Machine-learning estimates, not calculations

{"compound": "AlB2-type YSi₂(11-20)/orthorhombic SrSn(010) junction", "method": "ML-predicted r2SCAN+rVV10", "work of separation [J/m²]": 0.92}
{"compound": "hexagonal WN(10-12)/cubic AgBr(100) junction", "method": "ML-predicted r2SCAN+rVV10", "remark": "this method failed a lab check: work of separation", "work of separation [J/m²]": 1.82}
{"compound": "trigonal Ta₂C(01-11)/hexagonal MnAs(10-11) junction", "method": "ML-predicted r2SCAN+rVV10", "work of separation [J/m²]": 2.8}
{"compound": "TaN(11-20) [P-6m2]/spinel Mg₂GeO₄(111) junction", "method": "ML-predicted r2SCAN+rVV10", "remark": "this method failed a lab check: work of separation", "work of separation [J/m²]": 2.94}
{"compound": "Fm-3m MnS(100) on R-3m BaTiF6(10-10)", "method": "ML-predicted r2SCAN+rVV10", "work of separation [J/m²]": 0.6}
{"compound": "hexagonal Ti₅Si₃(10-11)/trigonal CaCd₂P₂(0001) junction", "method": "ML-predicted r2SCAN+rVV10", "remark": "this method failed a lab check: work of separation", "work of separation [J/m²]": 2.12}
{"compound": "cubic YMg(100)/tetragonal BaMoO₄(001) junction", "method": "ML-predicted r2SCAN+rVV10", "remark": "this method failed a lab check: work of separation", "work of separation [J/m²]": 2.53}
{"compound": "Immm V3B4(001) on P4/mmm BaNb4O6(100)", "method": "ML-predicted r2SCAN+rVV10", "work of separation [J/m²]": 6.05}
{"compound": "cubic CoAl(100)/PbFCl-type CaHBr(001) junction", "method": "ML-predicted r2SCAN+rVV10", "remark": "this method failed a lab check: work of separation", "work of separation [J/m²]": 0.89}
{"compound": "cubic TbHg(100)/hexagonal Ho(10-10) junction", "method": "ML-predicted r2SCAN+rVV10", "work of separation [J/m²]": 2.53}
{"compound": "cubic CaS(100)/orthorhombic CoAsS(010) junction", "method": "ML-predicted r2SCAN+rVV10", "work of separation [J/m²]": 0.74}
{"compound": "cubic LuRh₂(110)/rhombohedral LaCuO₃(11-20) junction", "method": "ML-predicted r2SCAN+rVV10", "work of separation [J/m²]": 4.53}